non-crystalline Ca0.44Y0.34Pb0.22O1.17
functional: ML-r2SCAN+rVV10
remark: a learned potential made the glass
E_form: -3.0 eV per atom

non-crystalline C-H-Si (34 at.% H and 22 at.% Si, balance C, 2.415 g/cc)
functional: ML-r2SCAN+rVV10
remark: a learned potential made the glass
E_form: 0.1 eV per atom

non-crystalline Zr0.41Ta0.38Ba0.21O1.98
functional: ML-r2SCAN+rVV10
remark: a learned potential made the glass
E_form: -3.4 eV per atom

amorphous Fe48B30Cu22
functional: ML-r²SCAN
remark: a learned potential made the glass
E_form: 0.1 eV per atom

non-crystalline Si0.58Zn0.42O1.58
functional: ML-r2SCAN+rVV10
remark: a learned potential made the glass
E_form: -2.5 eV per atom

non-crystalline As0.21Sb0.3Te0.36Se0.13
functional: ML-r2SCAN+rVV10
remark: a learned potential made the glass
E_form: 0.0 eV per atom

non-crystalline W0.66Sn0.21Si0.08In0.05O2.635
functional: ML-r2SCAN+rVV10
remark: a learned potential made the glass
E_form: -2.2 eV per atom

amorphous Te62Se38
functional: ML-r2SCAN+rVV10
remark: a learned potential made the glass
E_form: 0.1 eV per atom

a-Co0.58Ta0.16Nb0.14B0.12
functional: ML-r²SCAN
remark: a learned potential made the glass
E_form: 0.0 eV per atom

amorphous Ge18Si45S19Te18
functional: ML-r2SCAN+rVV10
remark: a learned potential made the glass
E_form: 0.0 eV per atom

amorphous Si31Ge6Te47As16
functional: ML-r2SCAN+rVV10
remark: a learned potential made the glass
E_form: 0.0 eV per atom

non-crystalline Zr0.65N0.05H0.3 (1.968 g/cc)
functional: ML-r2SCAN+rVV10
remark: a learned potential made the glass
E_form: -0.4 eV per atom

non-crystalline GeWOxNy (Ge:W = 94:6, O:N = 66:34)
functional: ML-r2SCAN+rVV10
remark: a learned potential made the glass
E_form: -1.2 eV per atom

non-crystalline Si–N (64 at.% Si and 36 at.% N, 2.476 g/cc)
functional: ML-r2SCAN+rVV10
remark: a learned potential made the glass
E_form: -0.5 eV per atom

non-crystalline Zr0.42Mo0.06B0.52
functional: ML-r²SCAN
remark: a learned potential made the glass
E_form: -0.4 eV per atom

non-crystalline Si-N-H-B (28 at.% N, 15 at.% H and 10 at.% B, balance Si, 2.071 g/cc)
functional: ML-r2SCAN+rVV10
remark: a learned potential made the glass
E_form: -0.4 eV per atom